Output of a DFT surrogate for real and hypothetical materials

ML-r2SCAN run on BiAlPO6 (space group P-31c) (remark: without LO-TO splitting) finished: ω_max(Γ) = 825 cm-1
ML-r2SCAN+U run on Ce(OH)2Cl (space group P21/m) (remark: without LO-TO splitting) finished: ω_max(Γ) = 3619 cm-1
ML-r2SCAN+U run on NiMo2O4 (space group No. 227) (remark: without LO-TO splitting) finished: ω_max(Γ) = 631 cm-1
ML-r2SCAN run on IrSi3P3 (space group No. 1) (remark: without LO-TO splitting) finished: ω_max(Γ) = 531 cm-1